Output of a DFT surrogate for possibly hypothetical materials:

Formula & Symmetry & System & Theory & Remark & Result \\
\hline
cubic Ba$_{2}$ErAsO$_{6}$ & Fm-3m & - & ML-DFT-HSE06 & - & high-frequency dielectric constant 3.93 \\
triclinic bismuth zinc titanate & P1 & Ba$_\text{Zn}$ defect, under the most favorable growth conditions for the defect & ML-r2SCAN with HSE06 band edges & further charges may be stable & defect formation energy at mid-gap 2.38 eV \\
a-Si$_{31}$As$_{21}$Te$_{48}$ (at.%) & - & - & ML-r2SCAN+D3 & a learned potential made the glass & estimated bandgap without tail states 1.29 eV \\
trigonal SrSb$_{2}$O$_{6}$ (10-12) on a monoclinic InGa$_{3}$N$_{4}$ (010) [wurtzite (11-20)] substrate & - & - & ML-r2SCAN+rVV10 & this method failed a lab check & work of separation 1.57 J/m² \\
orthorhombic BaLaO$_{2}$At & Cmcm & - & ML-DFT-HSE06 & - & estimated bandgap energy 4.01 eV \\
cubic CuInCr$_{4}$S$_{8}$ & F-43m & - & ML-DFT-r2SCAN & - & modulus of rigidity 42.0 GPa \\
cubic Cu$_{3}$Mn$_{2}$Sb$_{2}$O$_{12}$ & Pn-3 & (100) surface & ML-r2SCAN+U & - & E$_{vac}$ − E$_{VBM}$ 6.47 eV \\
amorphous Fe71La13Si9Zr7 oxide & - & - & ML-r2SCAN+rVV10 & a learned potential made the glass & formation energy per atom -2.59 eV per atom \\
orthorhombic In$_{5}$SnAs$_{3}$Te & C222$_{1}$ & (061) surface & ML-r2SCAN+rVV10 & - & specific surface energy 0.61 J/m² \\
a-ZrO$_{2}$–Y$_{2}$O$_{3}$–Al$_{2}$O$_{3}$ (67.5 mol% ZrO$_{2}$, 17.9 mol% Y$_{2}$O$_{3}$, 14.6 mol% Al$_{2}$O$_{3}$) & - & - & ML-r2SCAN+rVV10 & a learned potential made the glass & Young's modulus E 134 GPa \\
tetragonal CaCo$_{4}$P$_{2}$ & P4$_{2}$/mnm & Co_Ca–Ca_Co double antisite, charge: 0 & ML-DFT-r2SCAN & - & E$_{f}$ (close antisite pair) 3.24 eV \\
monoclinic Ca$_{2}$ZrO$_{3}$ & C2/m & - & ML-r2SCAN+rVV10 & - & bulk modulus B 147 GPa \\
hexagonal WC (11-20) on a rhombohedral SrSn$_{2}$As$_{2}$ (0001) substrate & - & - & ML-r2SCAN+rVV10 & this method failed a lab check & work of separation 1.62 J/m² \\
tetragonal ZrTi$_{2}$In$_{6}$Mo$_{3}$O$_{24}$ & I4$_{1}$/amd & (101) surface, from the bulk band edges & ML-DFT-HSE06 & - & E$_{vac}$ − E$_{VBM}$ 8.18 eV \\
hexagonal Ti$_{2}$SnN & P6$_{3}$/mmc & Sn_Ti–Ti_Sn double antisite, charge: 0 & ML-DFT-r2SCAN & - & E$_{f}$ (close antisite pair) 4.05 eV \\
monoclinic Ba$_{3}$Se$_{2}$S$_{2}$ & C2/m & (20-1) surface & ML-DFT-r2SCAN & - & specific surface energy 0.36 J/m² \\